Machine-learning estimates, not calculations

Ga on Zr's site next to interstitial O in monoclinic ZrO2 (P21/c) was studied in ML-predicted HSE06, where its binding energy in the neutral charge state equals 1.12 eV. Within surrogate HSE06, a single As atom replacing Zn directly beside Sb at a site normally held by Zn in zinc-blende ZnSe (F-43m) is found to have a binding energy of the neutral pair of 0.82 eV. Within estimated HSE06, Mg on Sn's site next to N on O's site in rutile SnO2 is found to have a pair binding energy for a Fermi level at the valence band's top of 3.26 eV. Within ML-HSE06, the F_O-Sn_La pair in rhombohedral LaAlO3 (R-3c) is found to have a binding energy in the neutral charge state of 2.08 eV. A nearest-neighbor pair of Sn in place of one Si atom and O substituting for N in sinoite (Si2N2O) was studied in ML-estimated HSE06, where its equilibrium binding energy at the valence band's top equals 0.46 eV. Within ML-predicted HSE06, a complex of a K atom at an interstitial site and a Li_i interstitial in germanium is found to have a binding energy (positive if they attract) (K_i(+1) + Li_i(+1) → K_i–Li_i(+2)) of -0.16 eV. B on the Sc site beside Al on the Sc site in bixbyite Sc2O3 was studied in ML-HSE06, where its energy gain upon Al_Sc(0) + B_Sc(-2) → Al_Sc–B_Sc(-2) equals 0.46 eV. Within surrogate HSE06 hybrid DFT, Cu at an interstitial site next to vanadium at an interstitial site in zinc-blende Si0.5Ge0.5 (ordered alloy) is found to have an association energy (> 0 is attractive) for Cu_i^{•} + vanadium_i^{×} → (Cu_i-vanadium_i)^{•} of 0.66 eV. Sc on Ga's site next to interstitial Cu in zinc-blende GaAs (F-43m) was studied in ML-estimated HSE06, where its binding energy associated with Sc_Ga(0) + Cu_i(-1) → Sc_Ga–Cu_i(-1) equals 0.23 eV. The nearest-neighbour pair of interstitial Cl and Hf on the Zn sublattice in wurtzite ZnO was studied in surrogate HSE06, where its binding energy (positive if they attract) (Fermi level at the valence band's top) equals -0.93 eV. C on the Zr sublattice in the first coordination shell of Si occupying one O site in Hf0.5Zr0.5O2 in hafnia's polar orthorhombic form, with Hf and Zr in alternate (001) planes was studied in surrogate HSE06, where its charge-conserving binding energy for C_Zr(0) + Si_O(-2) → C_Zr–Si_O(-2) equals 3.12 eV. Within ML-predicted HSE06 hybrid DFT, Br on O's site next to interstitial vanadium (V, which isn't a vacancy) in α-Al2O3 (R-3c) is found to have a binding energy (positive if they attract) (Br_O(+1) + vanadium_i(0) → Br_O–vanadium_i(+1)) of 0.5 eV.